To the reader: each result here is what a machine-learned model estimates the named functional would give, not a calculation or measurement. Some random noise has been added.

Note that the ML-DFT-r2SCAN segregation energy (dopant energy at the best interface site minus that inside the semiconductor) for interstitial Nb at the La5Si3/Ge(001) interface (remark: an idealized interface) is -2.4 eV.
The short answer is that the ML-DFT-r2SCAN interface segregation energy (referenced to the dopant inside the semiconductor, negative if the best interface site attracts it) for the amorphous Al0.9Mg0.1O1.45/SiGe(001) interface with Cr at an interstitial site (remark: an idealized interface; a learned potential made the glass) is -0.02 eV.
The table lists the ML-DFT-r2SCAN segregation energy (minimum dopant energy over interface sites minus its energy within the semiconductor) for the Zr3Au (relaxed from COD 1510331)/Si(110) interface with a single Pd interstitial (remark: an idealized interface) as -2.1 eV.
Here the interfacial segregation energy for an interstitial Cu atom at the Pt2Ge/Si(111) interface (remark: an idealized interface) is given by ML-DFT-r2SCAN as about -1.87 eV.
Using ML-DFT-r2SCAN, we find that the segregation energy (best interface site versus semiconductor bulk, negative values favour pile-up) for Ru at an interstitial site at the junction of amorphous Ti0.8Zr0.2O2 and Ge(001) (remark: an idealized interface; a learned potential made the glass) is 0.2 eV.
Within ML-DFT-r2SCAN, the interface segregation energy (lowest-energy interface site minus semiconductor bulk site) for an interstitial Cl atom at the interface between Zr5Ge3 and Si(001) (remark: an idealized interface) comes to -4.23 eV.
Density functional theory with ML-DFT-r2SCAN puts the dopant segregation energy (positive if the dopant prefers the semiconductor interior to every interface site) for a single Ru interstitial at the junction of Au and Ge(001) (remark: an idealized interface) at -1.6 eV.
As for one Cu atom in an interstitial position at the TiCu2Al/Si(110) interface (remark: an idealized interface), the dopant segregation energy with ML-DFT-r2SCAN comes out at about -1.5 eV.
When one vanadium atom in an interstitial position at the interface of Si(001) with an overlayer of amorphous Ga2O3 (remark: an idealized interface; a learned potential made the glass) is treated with ML-DFT-r2SCAN, the segregation energy (energy change on moving the dopant from inside the semiconductor to its most stable interface site) is -0.1 eV.
Going by ML-DFT-r2SCAN, the segregation energy per atom (most stable interface position minus a position inside the semiconductor) for the Al interstitial where PdCoO2 meets Si(111) (remark: an idealized interface) should be -3.4 eV.
Here the interfacial segregation energy (energy at the preferred interface site, taking the semiconductor interior as zero) for the Li interstitial at the junction of MoSi2 (MoSi2 type) and Ge(110) (remark: an idealized interface) is given by ML-DFT-r2SCAN as -0.85 eV.
The ML-DFT-r2SCAN result for the best-site segregation energy of substitutional Zn located at the SiGe(001)/ZrIr2 (relaxed from COD 1522490) boundary (remark: an idealized interface) is about -1.9 eV.
The entry for Se on a host lattice site sitting between the Ca5Ge3 film and the SiGe(110) surface (remark: an idealized interface) records the ML-DFT-r2SCAN minimum segregation energy (interface minus semiconductor interior, at the most favourable site) as -1.98 eV.
We report the ML-DFT-r2SCAN segregation energy (dopant energy at the best interface site minus that inside the semiconductor) for one Ta atom in an interstitial position sitting between the Pd2As film and the Si(001) surface (remark: an idealized interface) as about -2.1 eV.
ML-DFT-r2SCAN predicts the dopant segregation energy (best interface site relative to the semiconductor interior, negative if the interface is preferred) for Au at an interstitial site at the Zr3Cu4Si2 (relaxed from COD 1539121)/Si(110) interface (remark: an idealized interface) to be about -2.7 eV.
ML-DFT-r2SCAN best-site segregation energy for the TiGa3/Si(001) interface with substitutional Ga (remark: an idealized interface): -1.13 eV.
This section concerns the amorphous La2O3/Ge(001) interface with P on the Ge sublattice (remark: an idealized interface; a learned potential made the glass), whose dopant segregation energy (best interface site relative to the semiconductor interior, negative if the interface is preferred) in ML-DFT-r2SCAN is -1.8 eV.
